A fitted model's guesses for possibly hypothetical materials (not first-principles results):

Pd₃S(001)/TiSi(001)
functional: ML-r2SCAN+rVV10
contact potential difference: 0.8 eV

P63/mmc Tc(0001) on Fm-3m Pt(111)
functional: ML-r2SCAN+rVV10
contact potential difference: -1.0 eV

In(101)/Pd₂₀Te₇(10-11)
functional: ML-r2SCAN+rVV10
contact potential difference: -0.7 eV

YPt₃(100)/ZrSi₂(010)
functional: ML-r2SCAN+rVV10
contact potential difference: 0.7 eV

Na(110)/TbHg(100)
functional: ML-r2SCAN+rVV10
contact potential difference: -0.8 eV

YIr₂(111)/Ti₅Si₃(10-10)
functional: ML-r2SCAN+rVV10
contact potential difference: -0.1 eV

Ni₃P(110)/CrB(111)
functional: ML-r2SCAN+rVV10
contact potential difference: -0.3 eV

Zr₂Se(010)/Nb₂Se₃(10-1)
functional: ML-r2SCAN+rVV10
contact potential difference: -1.1 eV

Al(110)/Pa(110)
functional: ML-r2SCAN+rVV10
contact potential difference: 0.6 eV

BaPd(010)/TiTe₂(0001)
functional: ML-r2SCAN+rVV10
contact potential difference: -2.8 eV

TiSi(110)/Ta₂Ni(211)
functional: ML-r2SCAN+rVV10
contact potential difference: -0.3 eV

Pm-3m RuAl(110) on Fd-3m ZrW2(110)
functional: ML-r2SCAN+rVV10
contact potential difference: 0.7 eV

C2/m NbAs2(20-1) on R-3m PtTe(0001)
functional: ML-r2SCAN+rVV10
contact potential difference: 0.3 eV

MgB₂(10-11)/WC(10-10)
functional: ML-r2SCAN+rVV10
contact potential difference: -1.8 eV

Ti₅Si₄(001)/TiAlN₂(001) [rock salt (100)]
functional: ML-r2SCAN+rVV10
contact potential difference: 2.3 eV

YCu₅(10-10)/Y₃Ge₅(011)
functional: ML-r2SCAN+rVV10
contact potential difference: -0.4 eV

P42/n Nb3Si(100) on Im-3m Nb(100)
functional: ML-r2SCAN+rVV10
contact potential difference: 0.0 eV

Pm-3m HoHg(100) on Pm-3m AuZn(110)
functional: ML-r2SCAN+rVV10
contact potential difference: -1.5 eV

Im-3m W(110) on P4/mmm PdHg(101)
functional: ML-r2SCAN+rVV10
contact potential difference: 0.3 eV

ZrRu(110)/ZrB₂(10-11)
functional: ML-r2SCAN+rVV10
contact potential difference: 0.1 eV

tetragonal MoO₂(101)/Sb(0001)
functional: ML-r2SCAN+rVV10
contact potential difference: -0.7 eV

Al(100)/Nb₃Si₂(110)
functional: ML-r2SCAN+rVV10
contact potential difference: -0.2 eV

Im-3m V(100) on P63mc CrSb(10-10)
functional: ML-r2SCAN+rVV10
contact potential difference: -0.9 eV

TiB₂(10-12)/HfC(100)
functional: ML-r2SCAN+rVV10
contact potential difference: -0.4 eV

LaRu₂(111)/MoP(10-11), coincidence cell 3
functional: ML-r2SCAN+rVV10
contact potential difference: -1.7 eV

Nb(111)/Ti₆O(0001)
functional: ML-r2SCAN+rVV10
contact potential difference: -0.7 eV

Fm-3m Co(110) on I4/mmm NbPd3(112)
functional: ML-r2SCAN+rVV10
contact potential difference: -0.3 eV

Ir₂Si(010)/CoSi(110)
functional: ML-r2SCAN+rVV10
contact potential difference: 0.1 eV

Pd₂Si(10-10)/Cu(110), coincidence cell 4
functional: ML-r2SCAN+rVV10
contact potential difference: 0.2 eV

IrO₂(110)/Fe₃Si(100)
functional: ML-r2SCAN+rVV10
contact potential difference: 2.0 eV

Ibam V6Si5(010) on Pa-3 PdAs2(110)
functional: ML-r2SCAN+rVV10
contact potential difference: -0.5 eV

Ti₃Al(0001)/Sn(101), coincidence cell 4
functional: ML-r2SCAN+rVV10
contact potential difference: 0.1 eV